Estimated by a model fitted to DFT

monoclinic HfO2, N substituting for O next to a single O vacancy by estimated HSE06 => charge-conserving binding energy for N_O(-1) + v_O(0) → N_O–v_O(-1) 0.08 eV
θ-Al2O3, complex of Hf at an Al site and I replacing an O atom by ML-estimated HSE06 => energy lowering upon pairing, Hf_Al(-1) + I_O(-1) → Hf_Al–I_O(-2) 1.13 eV
3C-silicon carbide, vacancy-mediated vanadium diffusion on the silicon sublattice, -2 charge state by ML-estimated r2SCAN => migration barrier 3.9 eV
monoclinic ZrO2, Zn on Zr's site next to interstitial H by ML-HSE06 => complex binding energy, Zn_Zr(-2) + H_i(+1) → Zn_Zr–H_i(-1) 1.08 eV